Estimates, from a fitted model

Na5GeSb3 (ML-estimated Debye temperature: 210 kelvin)

Mg₂NiZn (ML-estimated Debye temperature: 340 kelvin)

La₃Al₁₂Os₄ (ML-estimated Debye temperature: 350 kelvin)

Hf4(Sb2Cl)3 (ML-estimated Debye temperature: 200 kelvin)

Cr2SiB2 (ML-estimated Debye temperature: 900 kelvin)

SrMn₂Fe₂P₂O₂ (ML-estimated Debye temperature: 330 kelvin)

Ni₂FeTe₂ (ML-estimated Debye temperature: 200 kelvin)